Estimates, from a fitted model

# ML-estimated band gap [eV]; ML-estimated formation enthalpy [eV/atom]; ML-estimated volume per atom [Å³]; ML-estimated volume modulus [GPa]
Sb2Te2.74S0.26 | 0.38, -0.13, 31.4, 37
BaTiO₂.₉N₀.₁ | 3.11, -3.38, 12.95, 120
Fe₀.₃Hg₁.₇MoO₄ | 2.24, -1.39, 16.47, 66
tetragonal PbSmBrO₂ (space group I4/mmm, No. 139) | 3.37, -2.45, 20.3, 56
BiFe₂SmO₆ | 1.84, -2.16, 12.18, 150
WOCl2 | 1.74, -1.38, 19.90, 36
Sn0.96Co0.01Mo0.0285W0.0015O2 | 3.71, -1.98, 11.83, 210
La2Ga0.3234In0.0066SbS5 | 1.87, -1.66, 24.2, 52
FeGd₂SO₆ | 2.52, -2.66, 12.89, 110
orthorhombic Rb₁.₈Cs₀.₂TeS₃ (space group Pnma, No. 62) | 2.28, -0.84, 33.2, 14
Lu3SbO3 | 0.91, -3.03, 17.57, 110
Na0.06AlAg0.94S2 | 3.20, -0.94, 21.0, 68
Cl7GaS (space group P21/c) | 3.35, -0.77, 28.5, 8
Hg₂AgAlS₄ | 1.66, -0.54, 23.0, 58
CeK₂As₂O₈ | 2.67, -2.28, 16.20, 46
SnZnRb₂Se₄ | 2.23, -0.99, 30.0, 20
BiOBr₀.₄Cl₀.₆ | 2.94, -1.31, 19.43, 50
tetragonal ZnSm₂BaS₅ (space group I4/mcm, No. 140) | 2.58, -2.10, 23.1, 65
ZnW₀.₄₂Mo₀.₅₈O₄ | 3.47, -2.01, 12.87, 100
Cr₂SrS₄ | 1.42, -1.33, 19.70, 75
Ce₀.₈Sr₀.₂N | 1.16, -1.68, 16.51, 120
SnTe₁.₅₂Se₀.₄₈ | 0.48, -0.26, 30.4, 32
Ag₃Ho₂CsS₅ | 2.37, -1.37, 23.6, 53
tetragonal Ba₂MnAg₀.₅₅₈K₁.₃₀₂Se₂O₂ (space group I4/mmm, No. 139) | 1.69, -2.00, 23.2, 47